Estimates for ideal, clean interfaces

Hf(0001) on N-ended MoN(11−20) (δ-MoN structure) was studied in ML-estimated r2SCAN+rVV10 (remark: this method has passed no lab check, and failed one on pairs that react), where its work of separation (WoS) equals 4.5 J m-2.
Immm Ti3B4(001) on I41/amd CaCrO4(110) was studied in ML-estimated r2SCAN+rVV10 (remark: this method failed a lab check: work of separation), where its work of interfacial separation equals 2 J m-2.
the Au (100) [Fm-3m]/IrGe (001) [Pnma] interface was studied in ML-estimated r2SCAN+rVV10, where its work of interfacial separation equals 2.4 J m-2.
the Nb (110) [Im-3m]/LaCuO3 (11-20) [R-3c] interface was studied in ML-estimated r2SCAN+rVV10, where its work of interfacial separation equals 5.8 J m-2.
the Pb (111) [Fm-3m]/AlN (0001)B [P6_3mc] interface was studied in ML-estimated r2SCAN+rVV10 (remark: this method failed a lab check: work of separation), where its work of interfacial separation equals 1.4 J m-2.
Within ML-estimated r2SCAN+rVV10, Pa-3 PdAs2(100) on I-42d AgGaSe2(101) (remark: this method failed a lab check: work of separation) is found to have a work of interfacial separation of 0.8 J m-2.
the SrGa4 (103) [I4/mmm]/LaSe (100) [Fm-3m] interface was studied in ML-estimated r2SCAN+rVV10, where its work of interfacial separation equals 1.2 J m-2.
Within ML-estimated r2SCAN+rVV10, the CdZnTe2 (112) [P-4m2] [zincblende (110)]/BN (110) [F-43m] interface is found to have a work of interfacial separation of 0.3 J m-2.
Within ML-estimated r2SCAN+rVV10, the CoAl (111) [Pm-3m]/WC (10-11) [P-6m2] interface is found to have a work of interfacial separation of 4.8 J m-2.
the CoGe2 (110) [Cmce]/PtGe2 (010) [Pnnm] interface was studied in ML-estimated r2SCAN+rVV10, where its work of interfacial separation equals 2.4 J m-2.
the MgBr2 (0001) [P-3m1]/BaZnOS (001) [Cmcm] interface was studied in ML-estimated r2SCAN+rVV10, where its work of interfacial separation equals 0.2 J m-2.
Within ML-estimated r2SCAN+rVV10, P4/mmm CuAu(101) on P63/mmc Hf(0001) is found to have a work of interfacial separation of 4 J m-2.
Within ML-estimated r2SCAN+rVV10, the Pd3Sn (110) [Pm-3m]/CuAlO2 (01-12) [R-3m] interface (remark: this method failed a lab check: work of separation) is found to have a work of interfacial separation of 1.3 J m-2.
P4/mmm MnIr(101) on Pbcn W2C(010) was studied in ML-estimated r2SCAN+rVV10, where its work of interfacial separation equals 4.5 J m-2.
Within ML-estimated r2SCAN+rVV10, the Fe (100) [Im-3m]/Zn (0001) [P6_3/mmc] interface is found to have a work of interfacial separation of 3.4 J m-2.
Cu3Au (111) on top of GaN (10−10) was studied in ML-estimated r2SCAN+rVV10 (remark: this method failed its lab check), where its work of separation (WoS) equals 1.8 J m-2.
Within ML-estimated r2SCAN+rVV10, the Ta2C (01-11) [P-3m1]/SrMg2Sb2 (0001) [P-3m1] interface (remark: this method failed a lab check: work of separation) is found to have a work of interfacial separation of 1.6 J m-2.
Within ML-estimated r2SCAN+rVV10, Pm-3m PrB6(111) on P63/mmc WB2(10-12) is found to have a work of interfacial separation of 2.4 J m-2.
Within ML-estimated r2SCAN+rVV10, the HfB2 (11-20) [P6/mmm]/CaS (100) [Fm-3m] interface (remark: this method failed a lab check: work of separation) is found to have a work of interfacial separation of 1.2 J m-2.
Within ML-estimated r2SCAN+rVV10, the SrPd2 (100) [Fd-3m]/CoB (110) [Pnma] interface is found to have a work of interfacial separation of 2.9 J m-2.
the MoO2 (100) [P2_1/c]/WN (0001) [P-6m2] interface was studied in ML-estimated r2SCAN+rVV10, where its work of interfacial separation equals 3.4 J m-2.
Within ML-estimated r2SCAN+rVV10, the NiMnSb (110) [F-43m]/ZnTiO3 (10-14) [R-3] interface (remark: this method failed a lab check: work of separation) is found to have a work of interfacial separation of 1.3 J m-2.
Within ML-estimated r2SCAN+rVV10, the Pr2O3 (0001) [P-3m1]/ZnF2 (110) [P4_2/mnm] interface is found to have a work of interfacial separation of 1.4 J m-2.
Within ML-estimated r2SCAN+rVV10, the Ag (111) [Fm-3m]/GaF3 (01-12) [R-3c] interface (remark: this method failed a lab check: work of separation) is found to have a work of interfacial separation of 0.6 J m-2.